Estimates from a network trained on simulations for materials that may not exist (not calculations).

| Compound | Symmetry | Theory | Volume [Å³ per atom] |
|---|---|---|---|
| Bi₅Eu₂Rh₂ | P2₁/m, no. 11 | ML-DFT-r2SCAN | 27.2 |
| CsF₇Te | Imma, no. 74 | ML-DFT-r2SCAN | 19.5 |
| GeO₆Ti₃ | Cmcm, no. 63 | ML-r2SCAN+U | 12.2 |
| Ge₆LaRu₆ | P6/mmm, no. 191 | ML-DFT-r2SCAN | 15.9 |